a-GeSiO4–GaN interface by ML-r2SCAN with hybrid band edges (remark: a learned potential made the glass; this method failed a lab check) → ΔEc (GeSiO4 relative to GaN) 2.13 eV
a-Si0.7Hf0.3O1.71N0.19–GaN interface by ML-r2SCAN with hybrid band edges (remark: a learned potential made the glass; this method failed a lab check) → ΔEc (Si0.7Hf0.3O1.71N0.19 relative to GaN) 3.19 eV
a-InLuO3–GaN interface by ML-r2SCAN with hybrid band edges (remark: a learned potential made the glass; this method failed a lab check) → ΔEc (InLuO3 relative to GaN) -0.63 eV
amorphous Al1O1.09N0.27 on GaAs by ML-r2SCAN with hybrid band edges (remark: a learned potential made the glass; this method failed a lab check) → ΔEc (Al1O1.09N0.27 relative to GaAs) 1.89 eV